## PdNi4Ge (I41/amd)
ML-r2SCAN results
total DOS at the Fermi energy: 0.8 per eV per atom